Estimated by a model fitted to DFT

Pb(001)/fluorite-type ThO2(110) interface; surrogate r2SCAN+rVV10 (remark: this method failed a lab check: a work of adhesion's change between two substrates); W_sep: 0.6 J m⁻²
P63mc Ru7B3(0001) on P21/m V2O5(001); surrogate r2SCAN+rVV10 (remark: this method failed a lab check: work of separation); W_sep: 2 J m⁻²
NbIr3(100) (Pm-3m) grown on Fe3O4(100) (Fd-3m); surrogate r2SCAN+rVV10; W_sep: 3.5 J m⁻²
Ti3InN(111) (Pm-3m) grown on Sb(0001) (R-3m); surrogate r2SCAN+rVV10; W_sep: 1.6 J m⁻²
P63/mmc Pt2Si3(0001) on F-43m BAs(111)A; surrogate r2SCAN+rVV10 (remark: this method failed a lab check: work of separation); W_sep: 2.6 J m⁻²
Pm-3m BaNbO3(111) on Pca21 HfO2(210); surrogate r2SCAN+rVV10 (remark: this method failed a lab check: work of separation); W_sep: 2.1 J m⁻²
NbGa3(001) (I4/mmm) grown on MgI2(0001) (P-3m1); surrogate r2SCAN+rVV10 (remark: this method failed a lab check: work of separation); W_sep: 0.3 J m⁻²
Co(0001) (P6_3/mmc) grown on InN(0001)A (P6_3mc); surrogate r2SCAN+rVV10 (remark: this method failed a lab check: work of separation); W_sep: 2.9 J m⁻²
MgGeP2(001) (I-42d) grown on CuInO2(11-20) (R-3m); surrogate r2SCAN+rVV10; W_sep: 1.4 J m⁻²
Ba2SnO4(001) (I4/mmm) grown on CuAlO2(10-10) (P6_3/mmc); surrogate r2SCAN+rVV10; W_sep: 0.5 J m⁻²
HfIr3(100) (Pm-3m) grown on Os(10-11) (P6_3/mmc); surrogate r2SCAN+rVV10; W_sep: 6.2 J m⁻²
YSi2(001) (I4_1/amd) grown on RbAu(100) (Pm-3m); surrogate r2SCAN+rVV10 (remark: this method failed a lab check: work of separation); W_sep: 1.5 J m⁻²
ZrSi(001) (Cmcm) grown on MoO2(100) (P4_2/mnm); surrogate r2SCAN+rVV10; W_sep: 2.6 J m⁻²
Cu2HgGeS4(001) (I-42m) grown on CaSnO3(100) (Pnma); surrogate r2SCAN+rVV10; W_sep: 0.8 J m⁻²
MoC(10-10) (P-6m2) grown on PdGa(110) (P2_13); surrogate r2SCAN+rVV10; W_sep: 2.9 J m⁻²
NaBiO3(0001) (R-3) grown on MoS2(0001) (R3m); surrogate r2SCAN+rVV10; W_sep: 0.3 J m⁻²